Estimated by a model fitted to DFT

- Pd (111)/MgTiO3 (0001) interface: ML-predicted r2SCAN+rVV10 (remark: this method failed a lab check: a work of adhesion's change between two substrates) work of separation 1 J/m²
- Fd-3m ScNi2(111) on Fm-3m Th(111): ML-predicted r2SCAN+rVV10 work of separation 3.7 J/m²
- tetragonal CuAu (001) on top of orthorhombic YGe (010): ML-predicted r2SCAN+rVV10 work of separation 3.3 J/m²
- cubic ScSe (100) on top of cubic BaO (100): ML-predicted r2SCAN+rVV10 (remark: this method failed a lab check: work of separation) work of separation 1.1 J/m²